Crystal & Space group & System & Method & Remark & (1+/0) charge transition level above the VBM [eV] \\
\hline
Sr2CrN3 & P-1 & C on N's site & ML-r2SCAN with HSE06 band edges & further charges may be stable & 0.38 \\
gallium indium antimonide (GaIn$_2$Sb$_3$) & Cc & antimony vacancy & ML-DFT-HSE06 & further charges may be stable & 0.32 \\
MgCdZn2Se4 & I-42m & Al on Mg's site & ML-r2SCAN+rVV10 with HSE06 band edges & further charges may be stable & 2.42 \\
Dy$_2$GeO$_5$ & Pnma & nitrogen dopant on an oxygen site & ML-DFT-HSE06 & further charges may be stable; 4f levels left out & 1.59 \\
InGa7O12 & P-1 & Sn on In's site & ML-DFT-HSE06 & further charges may be stable & 3.94 \\
tin telluride (SnTe$_2$) & P4$_2$/nmc & strontium dopant on a tin site & ML-DD-RSH-CAM & further charges may be stable & 0.17 \\
Ca$_2$SiO$_4$ & Pnma & chromium dopant on a silicon site & ML-DFT-HSE06 & further charges may be stable & 2.07 \\
InAsS$_4$ & I$\bar{4}$ & cobalt dopant on an indium site & ML-DFT-HSE06 & further charges may be stable & 0.01 \\
Ca2HfZrAs2P2O16 & P-1 & C on P's site & ML-r2SCAN with HSE06 band edges & further charges may be stable & 1.69 \\
La3GdO4Cl4 & Pmm2 & interstitial Cl & ML-r2SCAN with HSE06 band edges & further charges may be stable & 1.65 \\
Ca3Al2Si3O12 & Ia-3d & Mg on Al's site & ML-DFT-HSE06 & further charges may be stable & 0.37 \\
InCdAsS & R3m & indium vacancy & ML-r2SCAN+rVV10 with HSE06 band edges & further charges may be stable & 0.78 \\
Be$_3$Te$_2$S & Cc & fluorine dopant on a tellurium site & ML-r2SCAN+rVV10 with HSE06 band edges & further charges may be stable & 2.09 \\
RuPSe & P21/c & As on Se's site & ML-DFT-HSE06 & further charges may be stable & 0.12 \\
Ba3ZrSn2B6O18 & P3 & interstitial O & ML-r2SCAN with HSE06 band edges & further charges may be stable & 1.19 \\
strontium beryllium molybdenum oxide (Sr$_2$BeMoO$_6$) & I4/m & oxygen vacancy & ML-DD-RSH-CAM & further charges may be stable & 4.06 \\